ML-r²SCAN gives NaTiIO6 (P312) an estimated electronic band gap of 2.55 eV.